Estimated by a model fitted to DFT

[ML-r2SCAN+rVV10] film of AlB2-type YSi2(10-11) on cubic NbC(100): W_sep = 1.43 J/m2